# Surrogate-model predictions

a-SiO₂–W₃Ca interface | ML-r2SCAN (remark: a learned potential made the glass; this method failed a lab check) | gate electrode EWF: 3.1 eV
Mg₂CrNb₂O₈ in P2₁/c | ML-r2SCAN+U | mh*: 16 m_0
Zr₂Co₁₂As₇ in P6̄ | ML-r2SCAN | formation energy from the elements: -0.3 eV per atom
AlO(NO₃) in Pcca | ML-r2SCAN+rVV10 | formation energy from the elements: -1.5 eV per atom